LaLu₀.₅Al₀.₅O₃/BiScSe₃ heterojunction, pseudomorphic on Ba₀.₅Pb₀.₅Hf₀.₇₅Ti₀.₂₅O₃(001); an ML model of a dielectric-dependent hybrid+SOC (remark: this method failed a lab check); electron barrier from the first layer into the second: -2.83 eV